ScGa9N10 (P3m1), neutral N vacancy by ML-r²SCAN → change of the net moment by a vacancy 0.99 μB